ML estimates for possibly hypothetical materials (not first-principles results):

formula & symmetry & case & theory & ionization potential [eV] \\
\hline
monoclinic K$_2$MgBe$_2$Se$_4$ & C2/m, no. 12 & (20$\bar{1}$) facet, from the bulk band edges & ML-r2SCAN & 4.39 \\
monoclinic BaTa$_2$O$_6$ & C2/m, no. 12 & (110) facet, from the bulk band edges & ML-HSE06 & 7.59 \\
RbSr2Zn2As2HO10 & P-1 & (001) surface, from the bulk band edges & ML-r2SCAN & 5.64 \\
monoclinic GdBiO$_4$ & P2$_1$/c, no. 14 & (011) facet, from the bulk band edges & ML-HSE06 & 7.69 \\